| Compound | Method | Interface energy [J/m²] |
|---|---|---|
| Zr2Rh on Si(110) | ML-DFT-r2SCAN | -0.46 |
| Zr3Ir/4H-SiC(0001) Schottky junction | ML-DFT-r2SCAN | 0.67 |
| WIr on Si(111) | ML-DFT-r2SCAN | -0.07 |
| HfB2/InP(001) Schottky junction | ML-DFT-r2SCAN | 1.56 |